| Compound | Space group | System | Theory | Remark | Result |
|---|---|---|---|---|---|
| Fm-3m SrS(100) on I-4 ZnIn2Te4(100), fit 2 | - | - | ML-r2SCAN+rVV10 with HSE06 band edges | - | valence band offset of SrS with respect to ZnIn2Te4 0.44 eV |
| non-crystalline As6Te13Se81 | - | - | ML-r2SCAN meta-GGA | a learned potential made the glass | static k value 12.0 |
| Pd2ZnMoO6 | Imm2 | - | ML-r2SCAN+U | - | K_0 95 GPa |
| BaPt6B3 | P1 | - | ML-r2SCAN meta-GGA | - | ΔE_f -0.49 eV atom⁻¹ |
| CaRh2Si4S6 | Pbca | - | ML-HSE06 hybrid DFT | - | estimated band gap E_g 2.36 eV |
| P42/mnm MoO2(101) on Pnma YAlO3(001) | - | - | ML-r2SCAN+rVV10 with HSE06 band edges | this method failed a lab check | n-type Schottky barrier height 3.59 eV |
| 1T-TaS2/single-layer platinum disulfide contact | - | - | ML-r2SCAN+rVV10 with HSE06 band edges | this method failed a lab check | n-type Schottky barrier height 0.96 eV |
| (111) LaMoN3 surface | C2/c | - | ML-r2SCAN meta-GGA | - | ionization potential (IP) 4.90 eV |
| Rb5IBr2F2 | C2/m | - | ML-r2SCAN+rVV10 | - | conduction-band effective mass 0.42 m_0 |
| Ba2SrV2PtO9 | P21 | - | ML-r2SCAN+U | - | effective mass of holes 6.8 m_0 |
| Ce2AlB2 | I4/mmm | - | ML-r2SCAN meta-GGA | - | modulus of rigidity (G) 50 GPa |
| non-crystalline 47.9HfO2·19.8B2O3·32.3ZrO2 | - | - | ML-r2SCAN with HSE06's shift | a learned potential made the glass; this method failed a lab check | estimated optical band gap (Tauc) 5.43 eV |
| non-crystalline Ge5Te21Se74 | - | - | ML-r2SCAN meta-GGA | a learned potential made the glass | static k value 13.9 |
| (111) ordered AlSb0.125P0.875 surface | F-43m | from the bulk band edges | ML-r2SCAN meta-GGA | - | ionization potential (IP) 5.51 eV |
| Na0.5Ag0.5Nb0.5Sb0.5O3/Sr0.5Pb0.5HfO3 on AgTaO3(001) | - | - | an ML model of a dielectric-dependent hybrid + spin-orbit coupling | this method failed a lab check | conduction band offset of Sr0.5Pb0.5HfO3 with respect to Na0.5Ag0.5Nb0.5Sb0.5O3 0.83 eV |
| RbIrIO6 | P-1 | - | ML-HSE06 hybrid DFT | - | estimated band gap E_g 1.62 eV |
| Cr2Ga3 | P63/mmc | neutral gallium monovacancy, Ga-rich growth conditions | ML-r2SCAN meta-GGA | - | defect formation energy 1.05 eV |
| (001) Sr3GeN2 surface | P4/mbm | - | ML-r2SCAN meta-GGA | - | surface energy 0.66 J/m2 |
| Cr-doped Cu at 400 K | - | - | ML-r2SCAN meta-GGA | - | Gibbs energy of GB segregation -0.32 eV |
| Ia-3 AgSbF6(110) on I-4 Cu2ZnSnS4(100) | - | - | ML-r2SCAN+rVV10 with HSE06 band edges | - | valence band offset of AgSbF6 with respect to Cu2ZnSnS4 -1.68 eV |
| non-crystalline Ga12Sb7Te44Se37 | - | - | ML-r2SCAN+D3 | a learned potential made the glass | formation energy -0.13 eV atom⁻¹ |
| (10-10) Ba6Fe2BiPtAu4 surface | P-3m1 | - | ML-r2SCAN meta-GGA | - | work function Φ 2.17 eV |
| Li5Sb5As6N4 | Imm2 | absolute temperature 300 K | ML-r2SCAN+rVV10 | - | κ_L (isotopically pure) 6.2 W/(m·K) |
| ordered Ge0.5Si0.5O2 | P3121 | hydrogen at an interstitial site | an ML model of the study of a defect (r2SCAN, against HSE06's band edges) | further charges may be stable | energy of formation of the defect with the Fermi energy at the gap centre, in the growth limit that favours it 0.90 eV |